Estimated by a model fitted to DFT

Compound; Method; Work of separation [J/m²]
Pm-3n Cr3Si(100) on P3121 IrGe4(10-11); ML-estimated r2SCAN+rVV10; 3.23
P63/mmc PtSb(10-11) on top of Immm V3B4(001); ML-estimated r2SCAN+rVV10; 3.76